Approximate values: calculated results with some random noise added.

Next is a Σ5(310) GB in Mo with O substituted at the expanded site (2× supercell), where approximate r²SCAN (Ansatz, on a learned potential's structure, mesh ang: 32) puts the segregation energy per defect at -0.78 eV.
What does approximate HSE06 + SOC give for the valence-band edge of In<sub>0.5</sub>Al<sub>0.5</sub>Sb above that of MgSe<sub>0.25</sub>Te<sub>0.75</sub> of the interface of In<sub>0.5</sub>Al<sub>0.5</sub>Sb with MgSe<sub>0.25</sub>Te<sub>0.75</sub> on In<sub>0.5</sub>Al<sub>0.5</sub>Sb(110)? about 1.6 eV.
The entry for Bi_Ge or Bi_Si at the Ge/Si(001) interface (1.69×10¹⁴ per cm²) records the approximate DFT (r2SCAN) segregation energy from bulk Si as 0.15 eV.
In the approximate DFT (r2SCAN) description of Cu Σ11(113) GB + S_i (site 2) + O_Cu (tight site) in a ×2 cell, the segregation energy per defect is about -0.43 eV.
Density functional theory with approximate r²SCAN (VASP, relaxed, force limit: 0.01) puts the change in electron Schottky barrier height for Sn for Si in plane 2 (site 1, with 3 Ge and 1 Si as neighbours) at a contact of amorphous Ti0.50(Si,Ge)0.50 on Si0.5Ge0.5, wide sample 1 at about -0.1 eV.
Method: approximate DFT (r2SCAN); property: (−/0) charge transition level above the VBM; structure: the vacancy-oxygen pair (V<sub>N</sub>–O<sub>N</sub>) in Al1 N1; value: 4.01 eV.
The approximate HSE06 + SOC number for the conduction-band edge of GaAs<sub>0.3125</sub>Sb<sub>0.6875</sub> above that of In<sub>0.375</sub>Ga<sub>0.625</sub>As of In0.375Ga0.625As/GaAs0.3125Sb0.6875 on InP(001) is about 0.6 eV.
Next is Pd<sub>2</sub>Si on top of GaAs(110) (remark: this method failed a lab check: a barrier's change between two contacts on one III–V crystal; this method failed a lab check: a barrier's change between two nitrides or other such compounds on Si or Ge), where approximate r²SCAN with HSE06 band edges puts the Schottky barrier Φ<sub>p</sub> at about 0.90 eV.
If approximate DFT (r2SCAN) is used for the carbon-arsenic pair (C<sub>As</sub>–As<sub>B</sub>) in cubic BAs (No. 216) (remark: As_B–C_As(+1) can rearrange into a lower defect; As_B–C_As can rearrange into a lower defect), the resulting lowest energy found at a separation of 3.97 Å relative to the nearest-neighbor pair (charge state +1) is 1.21 eV.
As for Sb<sub>2</sub>Te<sub>2</sub>Se/In2Se3-tet bilayer (remark: this method failed a lab check: barrier for holes), the valence-band edge of In<sub>2</sub>Se<sub>3</sub>-tet above that of Sb<sub>2</sub>Te<sub>2</sub>Se with approximate r²SCAN+rVV10 with HSE06 band edges comes out at about -0.24 eV.
Turning to the nitrogen-fluorine pair (N<sub>O</sub>–F<sub>O</sub>) in monoclinic Ga1 In1 O4 Zn1 (No. 10, an ordered alloy), the approximate hybrid DFT (HSE06) complex binding energy for n-type limit, E<sub>F</sub> = E<sub>c</sub> (> 0 is attractive) amounts to 0.51 eV.
For sulfur occupying germanium or silicon sites at the interface of silicon grown on (001)-oriented Si<sub>0.75</sub>Ge<sub>0.25</sub> (1.66×10¹⁴ per cm²) (remark: the alloy is an ordered stand-in), we find the approximate DFT (r2SCAN) substitutional impurity energy on the germanium site in the bulk region of Si<sub>0.75</sub>Ge<sub>0.25</sub>, referenced to the principal interface site to be about -0.03 eV.
In this work, the energy to transfer the dopant from the In<sub>0.5</sub>Ga<sub>0.5</sub>As interior to the interface for Be in place of Ga or In at the interface of In0.5Ga0.5As on InP(001) (0.72×10¹⁴ per cm²) at the approximate DFT (r2SCAN) level is about -0.03 eV.
The approximate hybrid DFT (HSE06) complex binding energy for neutral defects (> 0 is attractive) for Mg on In's site next to a vacancy of P in zinc-blende InP (F-43m) is about 2.1 eV.
Based on approximate r²SCAN+rVV10 with HSE06 band edges, the conduction-band edge of GeS above that of TeO<sub>3</sub> for Pnma GeS(001) on R-3c TeO3(01-12) is estimated at 0.21 eV.
The value we adopt for the approximate DFT (r2SCAN) peak energy of the highest guest-atom jump of migration of the Nb<sub>Ta</sub>–V<sub>Ta</sub> pair in rocksalt TaC (No. 225) is about 4.90 eV.
With approximate hybrid DFT (HSE06), the peak energy of the highest guest-atom jump for N migration by the vacancy mechanism in Ga2O3 (C2/m, β-phase, on O's site, paired with a vacancy of O, charge -1) is 4.1 eV.
Approximate hybrid DFT (HSE06) | Sb on Ge's site next to Si on Ge's site in rutile GeO2 (P42/mnm) | complex binding energy for neutral defects (> 0 is attractive) | about 0.14 eV
